Predictions of a model fitted to DFT for possibly hypothetical materials (not simulated directly):

Calculations on a Pd$_2$Ga/AlN(000$\bar{1}$) Schottky contact with ML-r2SCAN with HSE06 band edges (remark: this method failed a lab check) yield a φ$_{Bn}$ of 3.65 eV.

Calculations on an Ir$_4$ScY$_3$(100) slab (space group P4/mmm) with ML-r2SCAN meta-GGA yield an E$_{vac}$ − E$_F$ of 3.67 eV.

Calculations on Os(0001) on TiO2(101) (rutile structure) with ML-r2SCAN+rVV10 with HSE06 band edges yield a φ$_{Bn}$ of 0.82 eV.

With ML-HSE06 hybrid DFT, we obtain for Sr9Sc2O12 (space group C2/m) an estimated band gap of 4.80 eV.

With ML-r2SCAN+rVV10 with HSE06 band edges, we obtain for tetragonal Zr$_3$GeO$_8$(001) contacted by hexagonal ZrB$_2$(10$\bar{1}$1) (remark: this method failed a lab check) a φ$_{Bn}$ of 1.58 eV.

Calculations on an AlGe$_6$Nd$_2$(010) slab (space group C2/m) with ML-r2SCAN meta-GGA yield an E$_{vac}$ − E$_F$ of 4.08 eV.

With ML-r2SCAN+U, we obtain for CuCrTeO6 (space group Pc) a rigidity modulus of 91 GPa.

With ML-r2SCAN meta-GGA, we obtain for Ag$_2$Pd$_3$Sr (space group C2/m) a free-carrier plasma frequency of 3.60 eV.

Calculations on the Ir(111)–1L-PtS$_2$ interface with ML-r2SCAN+rVV10 with HSE06 band edges (remark: this method failed a lab check) yield a φ$_{Bn}$ of 1.27 eV.

With ML-r2SCAN+rVV10, we obtain for AgCuIn10S16 (space group P-4m2) a bulk modulus K of 75 GPa.

With ML-r2SCAN+rVV10, we obtain for CdGa2Cl8 (space group Pc) a conduction-band effective mass of 0.54 mₑ.

With ML-r2SCAN meta-GGA, we obtain for TlCu3Ti2Se5 (space group Cmcm) a formation energy of -0.76 eV atom⁻¹.